Estimated by a model fitted to DFT

| crystal | space group | case | method | remark | result |
|---|---|---|---|---|---|
| α-Al2O3 | - | complex of a vacant Al site and Sr at a site normally held by Al at nearest-neighbour separation | ML-HSE06 | - | binding energy of the +1 complex 2.41 eV |
| Ge | Fd-3m | Sr migration by the interstitial mechanism, diamond-cubic, charge +2 | ML-HSE06 | - | energy barrier for diffusion (excluding formation) 1.44 eV |
| zinc-blende ZnTe | - | nearest-neighbour pair of the Co interstitial and the La-on-Zn substitution | ML-predicted HSE06 | - | E_B (neutral) 0.59 eV |
| monoclinic ZrO2 | - | nearest-neighbor pair of an extra, interstitial nitrogen atom and substitutional fluorine on the oxygen sublattice | surrogate HSE06 | - | binding energy (positive if they attract) (F_O(+1) + N_i(+3) → F_O–N_i(+4)) -0.25 eV |
| 2H-WS2 | P63/mmc | Be on W's site next to interstitial Cu | ML-HSE06 | - | binding energy for E_F pinned at mid-gap 1.8 eV |
| zinc-blende InP | F-43m | complex of a Ga_P substitution and Si at an In site | ML-estimated HSE06 | - | complex binding energy, Ga_P(-2) + Si_In(+1) → Ga_P–Si_In(-1) 1 eV |
| TaN | P-6m2 | H_N + V_N complex, WC-type | estimated r2SCAN | - | activation energy for migration 3.03 eV |
| diamond cubic Si | Fd-3m | Ag on Si's site next to B on Si's site | estimated HSE06 | shallow levels aren't counted | transition level for +1/0 relative to the VBM 0.08 eV |
| bixbyite Y2O3 | - | V_Y-Co_i complex | estimated HSE06 | - | Fermi-level-dependent binding energy at the conduction band's bottom 0.57 eV |
| GaN | - | W_Ga + V_Ga complex, q = 0, wurtzite | ML-estimated HSE06 | - | migration energy 2.98 eV |
| zinc-blende GaAs | - | empty Ga lattice site in the first coordination shell of Sc occupying one Ga site | ML-HSE06 | - | association energy for Sc_Ga(0) + v_Ga(0) → Sc_Ga–v_Ga(0) 0.14 eV |
| bixbyite In2O3 | Ia-3 | Se_O-V_In pair | ML-HSE06 | shallow levels aren't counted | transition level for +5/+3 relative to the VBM 1.14 eV |
| diamond | - | nearest-neighbour pair of Na at an interstitial site and an interstitial Mn atom | ML-HSE06 | - | binding energy of the neutral pair 2.55 eV |
| rock-salt MgO | - | complex of the Cd-on-Mg substitution and substitutional N on the O site at nearest-neighbour separation | ML-HSE06 | - | binding energy (positive if they attract) (Cd_Mg(0) + N_O(0) → Cd_Mg–N_O(0)) 0.32 eV |
| w-AlN | - | complex of interstitial Li and one Be atom in place of a host Al atom at nearest-neighbour separation | ML-HSE06 | shallow levels aren't counted | energy of the +1/0 transition above the valence band top 0.29 eV |
| argutite (GeO2) | - | Cu_Ge-Ga_Ge pair | surrogate HSE06 | - | binding energy (positive if they attract) (Cu_Ge(0) + Ga_Ge(0) → Cu_Ge–Ga_Ge(0)) 0.75 eV |